# ML estimates for real and hypothetical materials (not first-principles results)

When Hf5Sn3 in P63/mcm, hexagonal is calculated with ML-r2SCAN meta-GGA (remark: without LO-TO splitting), the highest phonon wavenumber at q = 0 (without LO–TO splitting) is 229 cm⁻¹.
When CsRbAu2O2 in Amm2, orthorhombic is calculated with ML-r2SCAN meta-GGA (remark: without LO-TO splitting), the highest phonon wavenumber at q = 0 (without LO–TO splitting) is 568 cm⁻¹.
We ran ML-r2SCAN meta-GGA on PbCd6O8 in Fm-3m, cubic (remark: without LO-TO splitting) and found that its highest phonon wavenumber at q = 0 (without LO–TO splitting) is 499 cm⁻¹.
When Ge2As2S7 in Pmn21 is calculated with ML-r2SCAN meta-GGA (remark: without LO-TO splitting), the highest phonon wavenumber at q = 0 (without LO–TO splitting) is 465 cm⁻¹.